Calculated results with some random noise added

| Formula | Symmetry | System | Theory | Remark | Result |
|---|---|---|---|---|---|
| θ-alumina | - | migration of the Be_Al–V_Al pair, q = -4 | approximate r²SCAN | The guest and the vacancy have formal charges of one sign, so they may repel, and be kept together only by the definition | migration barrier (along [0 1 0]) 2.5 eV |
| diamond cubic silicon | - | Sb_Si-Siᵢ complex | approximate HSE06 | - | binding energy (positive if they attract) (between neutral defects) 0.47 eV |
| monoclinic ZrO2 | P21/c | C on O's site next to Y on Zr's site | approximate HSE06 | - | transition level above valence band (+3/+2) 2.63 eV |
| hexagonal germanium dioxide | - | Y_Ge-Hᵢ complex | approximate HSE06 | the host may rearrange around Y_Ge–H_i(+2) | transition level above valence band (+2/+1) 0.5 eV |
| hafnium silicate | I4₁/amd, tetragonal | N_O-Ti_Hf complex | approximate HSE06 | - | transition level above valence band (-1/-2) 5.5 eV |
| zinc-blende cadmium telluride | - | O interstitial migration, q = -2 | approximate HSE06 | The lowest form's or the saddle's largest moves, in the smaller cell and then in HSE06, add up to over 0.8 Å, so HSE06's value is less sure | migration barrier (in all three dimensions) 1.39 eV |
| 3C-silicon carbide | F4̄3m, cubic | B_C-N_C complex | approximate HSE06 | - | transition level above valence band (+1/0) 0.06 eV |
| monoclinic HfO2 | P21/c | C on O's site next to La on Hf's site | approximate HSE06 | - | binding energy (positive if they attract) (Fermi level at the conduction band's bottom) -1.47 eV |